{"formula": "ZnBe3Te4", "sg": "I-42m", "xc": "ML-r2SCAN+rVV10", "phonon free energy at 100 K [meV per atom]": 40}
{"formula": "BaZnCeTe2Se", "sg": "Cmcm, No. 63", "xc": "ML-r2SCAN+rVV10", "phonon free energy at 100 K [meV per atom]": 10}
{"formula": "Ba10Ga7As4Pt7", "sg": "P-1, No. 2", "xc": "ML-r2SCAN+rVV10", "phonon free energy at 100 K [meV per atom]": 11}
{"formula": "InSb3F18", "sg": "P-3, No. 147", "xc": "ML-r2SCAN+rVV10", "phonon free energy at 100 K [meV per atom]": 55}
{"formula": "SrLa4Ga2Co2S11", "sg": "Cmc21, No. 36", "xc": "ML-r²SCAN", "phonon free energy at 100 K [meV per atom]": 30}
{"formula": "Al3MoO6", "sg": "R3", "xc": "ML-r2SCAN+U", "phonon free energy at 100 K [meV per atom]": 85}
{"formula": "ScReRu2Si4", "sg": "P-1, No. 2", "xc": "ML-r²SCAN", "phonon free energy at 100 K [meV per atom]": 46}
{"formula": "Ca3MoO6", "sg": "R-3, No. 148", "xc": "ML-r²SCAN", "phonon free energy at 100 K [meV per atom]": 63}
{"formula": "Na3LiO2", "sg": "Ibam", "xc": "ML-r²SCAN", "phonon free energy at 100 K [meV per atom]": 52}
{"formula": "KNd(SO4)2", "sg": "P-1", "xc": "ML-r²SCAN", "phonon free energy at 100 K [meV per atom]": 86}
{"formula": "HfBeSi", "sg": "P63/mmc, No. 194", "xc": "ML-r²SCAN", "phonon free energy at 100 K [meV per atom]": 61}
{"formula": "Y3Ni2B2N3", "sg": "P2/m, No. 10", "xc": "ML-r²SCAN", "phonon free energy at 100 K [meV per atom]": 64}